{"compound": "amorphous Ta83Nb10Ga7 oxide", "method": "ML-DFT (r2SCAN)", "remark": "a learned potential made the glass", "static dielectric constant": 18.4}
{"compound": "amorphous TeO2-SiO2-ZnO (molar ratio 80:12:8)", "method": "ML-DFT (r2SCAN)", "remark": "a learned potential made the glass", "static dielectric constant": 18.8}
{"compound": "amorphous HfO2-SrO-TiO2-La2O3 (molar ratio 48.1:25.7:19.3:7)", "method": "ML-DFT (r2SCAN)", "remark": "a learned potential made the glass", "static dielectric constant": 18.3}
{"compound": "amorphous W40K37Al23 oxide", "method": "ML-DFT (r2SCAN)", "remark": "a learned potential made the glass", "static dielectric constant": 7.35}
{"compound": "a-W0.78Si0.22O1.538N0.828", "method": "ML-DFT (r2SCAN)", "remark": "a learned potential made the glass", "static dielectric constant": 13.3}
{"compound": "amorphous Al2O3-P2O5 (molar ratio 81:19)", "method": "ML-DFT (r2SCAN)", "remark": "a learned potential made the glass", "static dielectric constant": 7.07}
{"compound": "amorphous Se85Ga15 oxide", "method": "ML-DFT (r2SCAN)", "remark": "a learned potential made the glass", "static dielectric constant": 9.0}
{"compound": "amorphous Si53Zr30Mg10W7 oxide", "method": "ML-DFT (r2SCAN)", "remark": "a learned potential made the glass", "static dielectric constant": 8.4}
{"compound": "amorphous La55Ta45 oxide", "method": "ML-DFT (r2SCAN)", "remark": "a learned potential made the glass", "static dielectric constant": 21.5}
{"compound": "amorphous Ta2O5-Ga2O3 (molar ratio 68:32)", "method": "ML-DFT (r2SCAN)", "remark": "a learned potential made the glass", "static dielectric constant": 14.8}
{"compound": "amorphous SiO2-MgO-ZnO (molar ratio 56:33:11)", "method": "ML-DFT (r2SCAN)", "remark": "a learned potential made the glass", "static dielectric constant": 6.65}
{"compound": "amorphous Al2O3-CaO-GeO2 (molar ratio 33.3:36:30.7)", "method": "ML-DFT (r2SCAN)", "remark": "a learned potential made the glass", "static dielectric constant": 9.4}
{"compound": "amorphous ZrO2-Y2O3-CaO-TiO2 (molar ratio 65.5:13:13.6:7.9)", "method": "ML-DFT (r2SCAN)", "remark": "a learned potential made the glass", "static dielectric constant": 21.4}
{"compound": "amorphous H33Al27Ta23N17 (density 2.616 g/cm³)", "method": "ML-DFT (r2SCAN)", "remark": "a learned potential made the glass", "static dielectric constant": 14.4}
{"compound": "amorphous As28Sn8Se47Te17", "method": "ML-DFT (r2SCAN)", "remark": "a learned potential made the glass", "static dielectric constant": 15.6}
{"compound": "amorphous In2O3-doped Al2O3 (18 mol% In2O3)", "method": "ML-DFT (r2SCAN)", "remark": "a learned potential made the glass", "static dielectric constant": 9.9}